Surrogate-model predictions

- TiB2 (10-12) (P6/mmm) deposited on SrNb4O6 (001) (P4/mmm): ML-estimated r2SCAN+rVV10 work of separation 2.6 J/m²
- NiSi (011) (Pnma) deposited on ZrRu (111) (Pm-3m): ML-estimated r2SCAN+rVV10 work of separation 4.7 J/m²